Hf3LiBa2SbS10 (Pc) | ML-r2SCAN+rVV10 | isotopically pure average lattice thermal conductivity at 300 K (r2SCAN, BTE) 0.88 W m-1 K-1
PdSr2(120) (C2/m) | ML-r2SCAN+rVV10 | work function Φ 2.62 eV
WIBrO2 (P2/m) | ML-r2SCAN+U+rVV10 | bulk modulus K 32.1 GPa
non-crystalline MgSiON (33.6 at.% Mg, 16.6 at.% Si, 15.9 at.% O and 33.9 at.% N) | ML-r2SCAN+rVV10 (remark: a learned potential made the glass) | volumetric mass density 2.90 g/cm3
Ir3Ni(110) (Imm2) | ML-r2SCAN | work function Φ 5.21 eV
ordered Mg0.5Zn0.5O (I-42d), O_Zn | ML-r2SCAN+rVV10 with HSE06 band edges (remark: further charges may be stable) | donor level (+/0) above Ev 1.23 eV
CaCuIn5 (P4/mmm) | ML-r2SCAN | shear modulus 19.1 GPa
non-crystalline aluminum tantalum oxide (Al0.92Ta0.08O1.58) | ML-HSE06 (remark: a learned potential made the glass) | predicted electronic gap counting tail states 5.23 eV